Calculated results with some random noise added

We ran approximate HSE06 on W on Hf's site next to Zr on Hf's site in monoclinic HfO2 (P21/c) and found that its thermodynamic charge transition level (+1/0) from the valence band is 3.77 eV.